Estimated by a model fitted to DFT

Compound, Functional, Remark, Work of separation [J/m^2]
trigonal Co2AlSi2(0001) on an orthorhombic NbB(010) substrate, surrogate r²SCAN+rVV10, -, 4.61
cubic YIr2(100) on a cubic Cu3TaS4(100) substrate, surrogate r²SCAN+rVV10, this method failed a lab check: work of separation, 2.26
Pmc21 InGaN2(100) [wurtzite (11-20)] on F-43m BeTe(100), surrogate r²SCAN+rVV10, -, 2.12
P6/mmm ZrB2(10-11) on P21/m TaSe3(001), surrogate r²SCAN+rVV10, -, 1.56
cubic MgRh2O4(110) on a cubic CoCr2O4(110) substrate, surrogate r²SCAN+rVV10, -, 4
Pm-3m MgPd(100) on R-3m Bi4Te3(01-15), surrogate r²SCAN+rVV10, this method failed a lab check: work of separation, 1.93
I4/mcm Ni2B(110) on P63/mmc Ti3AlC2(0001), surrogate r²SCAN+rVV10, -, 4.91
cubic Cu(100) on a tetragonal BaMoO4(001) substrate, surrogate r²SCAN+rVV10, this method failed a lab check: work of separation, 0.74
tetragonal FePt(100) on a tetragonal CaWO4(112) substrate, surrogate r²SCAN+rVV10, this method failed a lab check: work of separation, 1.01
hexagonal Zr3Al3C5(0001) on a cubic Si(111) substrate, surrogate r²SCAN+rVV10, this method failed a lab check: work of separation, 2.83
cubic Mo(110) on a cubic Co2MnSi(110) substrate, surrogate r²SCAN+rVV10, -, 4.93
tetragonal Ba2CaWO6(110) on a cubic NbRuSb(100) substrate, surrogate r²SCAN+rVV10, -, 1.57
trigonal SiTe2(0001) on a rhombohedral B13C2(0001) substrate, surrogate r²SCAN+rVV10, -, 1.55
P-4m2 InGaAs2(100) [zincblende (110)] on I4/mmm Rb2CaH4(001), surrogate r²SCAN+rVV10, -, 0.28
tetragonal NbAs(101) on an orthorhombic CaTi2O4(001) substrate, surrogate r²SCAN+rVV10, -, 1.87
tetragonal In(110) on a rhombohedral Ti2O3(0001) substrate, surrogate r²SCAN+rVV10, -, 1.48
hexagonal Ti2GaC(0001) on a monoclinic Pd7Se2(100) substrate, surrogate r²SCAN+rVV10, -, 4.42
trigonal MgCl2(0001) on a cubic PrN(100) substrate, surrogate r²SCAN+rVV10, -, 0.25
F-43m NiMnSb(111) on Pm-3n Mo3Si(111), surrogate r²SCAN+rVV10, -, 4.45
rhombohedral PdCoO2(0001) on an orthorhombic ZrSi(001) substrate, surrogate r²SCAN+rVV10, -, 4.88
cubic SmRh(111) on a cubic VTc(110) substrate, surrogate r²SCAN+rVV10, -, 3.74
I4/mmm Pt2Si(100) on Fm-3m LiH(100), surrogate r²SCAN+rVV10, this method failed a lab check: work of separation, 1.22
R-3m KLaO2(0001) on R-3 MgPSe3(0001), surrogate r²SCAN+rVV10, -, 0.25
cubic CoGa(110) on a cubic ThRh3(100) substrate, surrogate r²SCAN+rVV10, -, 4.07